ML-r2SCAN meta-GGA predicts that the (11-21) surface of Hf4Ta2P3 (P-31m) has a work function of 3.96 eV.
ML-HSE06 hybrid DFT predicts that Cd1 Hg1 Na1 Te4 Y1 (P4/mbm) has an ε∞ of 8.4.
ML-r2SCAN meta-GGA gives Mn3 P2 S9 Zr9 (P-6c2) a ΔHf of -1.53 eV/atom.
ML-r2SCAN meta-GGA predicts that a (10-2)-oriented Ba3 Cu1 F17 Ga2 K1 surface (P-1) (from the bulk band edges) has a valence band maximum below the vacuum level of 8.14 eV.
ML-HSE06 hybrid DFT predicts that Co4 Ge1 Mn2 P1 (P4/mmm) has an estimated energy gap of 0.00 eV.
ML-r2SCAN meta-GGA predicts that As4 Hf2 Ni4 Zr1 (I-42m) has a total (electronic + ionic) dielectric constant of 21.1.
ML-r2SCAN meta-GGA gives neutral Va_{In} in Ag6 In12 Li1 Si2 (Fd-3m) (in the indium-rich limit) a formation energy of 0.58 eV.
ML-r2SCAN+rVV10 gives Cs2 Ga1 Sb2 (Pnma) a bulk modulus B0 of 14.3 GPa.
ML-r2SCAN+rVV10 with HSE06 band edges gives interstitial As in Ga4SbAs3 (P-43m) (remark: further charges may be stable) a donor level (+/0) above Ev of 0.40 eV.
ML-r2SCAN+rVV10 with HSE06 band edges gives BaNiO3(11-20) [P63/mmc] grown on TlInSe2(100) [I4/mcm] a VBO (BaNiO3 − TlInSe2) of -2.17 eV.
ML-r2SCAN with hybrid band edges gives the amorphous Ti0.9P0.1O2.05/InGaAs2 interface (remark: a learned potential made the glass; this method failed a lab check) a CBO (Ti0.9P0.1O2.05 minus InGaAs2) of 1.57 eV.
ML-r2SCAN meta-GGA predicts that Hf4 Mn3 N12 Ti3 (C2/c) has a shear modulus of 126 GPa.